Estimates, from a fitted model

Table. ML-estimated band gap [eV].
GeO4Ti: 3.5
Cs4BiSn3Te7: 0.65
Rb2ZrPt3Se6: 1.1
Rb2Al2Se5: 2.6
Na15Er2Si6Ag3S24: 3.2
SrCdNi2S4: 0.8
MnIn0.96V0.04O2Br: 2.8
PdIn2O3F2: 2.0
InPd0.1P0.9: 1.1
Tl2GeGa0.8As1.2S6 (P-3, no. 147): 2.1
Ca2MnSiNiN4: 1.4
K9Ba2Ti2Al3Se15: 1.9
AgGaGeTe4 (I-4, no. 82): 0.9
CS0.9O0.1: 2.6
TeNBr (R-3m, no. 166): 2.2
Cd2SiS4 (I-42m, no. 121): 3.1
Cu1.44Sr0.56O: 2.5
MgIr2S4 (Fd-3m, no. 227): 1.5
Na2Cu0.8Ag0.2SbS3 (P21/c): 1.8
SiC0.85Ga0.15: 2.5
Ca1.94Sr0.06NiWO6: 3.0
MnSiN1.6C0.4: 3.1
V0.94Mo0.06O2: 0.74
PbMo0.92W0.08O4: 3.5